| Compound | Functional | Remark | Valence band step from the substrate to the film [eV] |
|---|---|---|---|
| cubic YPtSb(110)/orthorhombic CaPtO₃(010) interface | ML-r2SCAN+rVV10 with HSE06 band edges | - | 2.24 |
| cubic Ca₄Al₆O₁₃(100)/cubic Cu₃NbS₄(100) interface | ML-r2SCAN+rVV10 with HSE06 band edges | - | -1.40 |
| cubic PbS(100)/tetragonal Cu₂HgGeS₄(110) interface | ML-r2SCAN+rVV10 with HSE06 band edges | - | 0.56 |
| I4/mmm Sr4As2O(001) on P21/c Ba3As14(011) | ML-r2SCAN+rVV10 with HSE06 band edges | - | 0.70 |
| trigonal GaAsO₄(01-12)/cubic Si(111) interface | ML-r2SCAN+rVV10 with HSE06 band edges | - | -3.69 |
| I-42d AgGaS2(101) on Pbam Bi2Al4O9(100) | ML-r2SCAN+rVV10 with HSE06 band edges | - | 1.06 |
| tetragonal MnO₂(100)/cubic AlAs(110) interface | ML-r2SCAN+rVV10 with HSE06 band edges | - | -1.05 |
| cubic GaP(110)/monoclinic SnNb₂O₆(100) interface | ML-r2SCAN+rVV10 with HSE06 band edges | - | 0.47 |
| cubic BaSnO₃(100)/rhombohedral Al₂O₃(0001) interface | ML-r2SCAN+rVV10 with HSE06 band edges | - | 0.56 |
| I-42d AgGaTe2(110) on F-43m NdPdBi(110) | ML-r2SCAN+rVV10 with HSE06 band edges | 4f levels left out | -0.89 |
| rhombohedral RbHoS₂(0001)/monoclinic As₂Se₃(010) interface | ML-r2SCAN+rVV10 with HSE06 band edges | 4f levels left out | 1.12 |
| hexagonal NaO(0001)/cubic Si(111) interface, coincidence cell 2 | ML-r2SCAN+rVV10 with HSE06 band edges | - | -1.50 |
| monoclinic Ga₄GeO₈(20-1)/hexagonal WSe₂(0001) interface | ML-r2SCAN+rVV10 with HSE06 band edges | - | -4.37 |
| orthorhombic Ca₃Ti₂O₇(100)/cubic GeTe(111) interface | ML-r2SCAN+rVV10 with HSE06 band edges | - | -3.37 |
| cubic La₂Hf₂O₇(110)/orthorhombic CaH₂(100) interface | ML-r2SCAN+rVV10 with HSE06 band edges | - | -1.41 |
| trigonal MgI₂(01-11)/hexagonal ZnO(11-20) interface | ML-r2SCAN+rVV10 with HSE06 band edges | - | 0.80 |